Estimated by a model fitted to DFT

Calculations on PtCoO2(01-12) (R-3m) on a TaNi2(001) (I4/mmm) substrate with estimated r²SCAN+rVV10 yield a separation work of 2.99 J/m2.
Calculations on Cu3Au(111) (Pm-3m) on an Ac(111) (Fm-3m) substrate with estimated r²SCAN+rVV10 yield a separation work of 2.57 J/m2.
With estimated r²SCAN+rVV10, we obtain for ThO2(111) (fluorite structure) with an Al3Sc(111) overlayer (remark: this method failed a lab check: a work of adhesion's change between two substrates) an ideal work of separation (W_sep) of 0.89 J/m2.
With estimated r²SCAN+rVV10, we obtain for Pt6Si5(001) (P2_1/m) on a MoB2(10-11) (R-3m) substrate a separation work of 3.94 J/m2.
Calculations on Ni2Ge(001) (Pnma) on a VTc(110) (Pm-3m) substrate with estimated r²SCAN+rVV10 yield a separation work of 4.6 J/m2.
Calculations on Pd2Ge(11-21) (P-62m) on a TiSb2(112) (I4/mcm) substrate with estimated r²SCAN+rVV10 yield a separation work of 1.98 J/m2.
With estimated r²SCAN+rVV10, we obtain for TiSi2(001) (Cmcm) on a LaCd(100) (Pm-3m) substrate a separation work of 2.42 J/m2.
Calculations on Na(110) on Sr-ended SrHfO3(101) (orthorhombic perovskite structure) with estimated r²SCAN+rVV10 (remark: this method failed a lab check: a work of adhesion's change between two substrates) yield an ideal work of separation (W_sep) of 0.54 J/m2.
With estimated r²SCAN+rVV10, we obtain for PtSb(10-11) (P6_3/mmc) on a NiAs(10-10) (P6_3/mmc) substrate a separation work of 1.46 J/m2.
Calculations on LiCl(110) (rock salt structure) with a Re(0001) overlayer with estimated r²SCAN+rVV10 (remark: this method failed a lab check: a work of adhesion's change between two substrates) yield an ideal work of separation (W_sep) of 0.5 J/m2.
With estimated r²SCAN+rVV10, we obtain for Ta-ended TaN(10−11) (tungsten carbide structure) with a CuAu(101) overlayer (remark: this method has passed no lab check, and failed one on pairs that react) an ideal work of separation (W_sep) of 3.51 J/m2.
With estimated r²SCAN+rVV10, we obtain for SrMg2Bi2(0001) (P-3m1) on a Ba2ZrO4(001) (I4/mmm) substrate a separation work of 1.06 J/m2.